These calculated values have been blurred a little, so none is exact.

With exchange and correlation described by approximate r2SCAN (VASP, relaxed, spin orbit: False), the shift of the electron barrier for a-Ti0.50(Si,Ge)0.50/Si0.5Ge0.5 (contact sample 3, dopant: Sb on Ge, plane 4, site 4, NN: 3 Ge, 1 Si) is about -0.6 eV.
For reference, the approximate r2SCAN (VASP, relaxed, k points: 4, spin orbit: False) shift of the electron barrier for silicon contacted by amorphous Ti0.50Si0.50 (sample 3) with In in place of Si at site 4 of plane 4 (4 neighboring Si atoms) is 0.45 eV.
The approximate r2SCAN (VASP, relaxed, k points: 4) result for the shift of the electron barrier of the Si/amorphous Ti0.50Si0.50 interface (sample 7) with Ga in place of Si at site 2 of layer 2 (neighboring atoms: 1 Ti and 4 Si) is about 0.1 eV.
Turning to the Se dopant occupying Si site 1 in the amorphous Ti0.50Si0.50 contact film on Si (wide sample 9, neighboring atoms: 2 Ti and 2 Si), the approximate HSE06 (VASP, unrelaxed) shift of the electron barrier amounts to -0.18 eV.
